Machine-learning estimates (not first-principles results)

crystal, method, remark, n-type Schottky barrier [eV]
ScCu/β-Ga2O3(001) contact, ML-r2SCAN with HSE06 band edges, this method failed a lab check, -0.10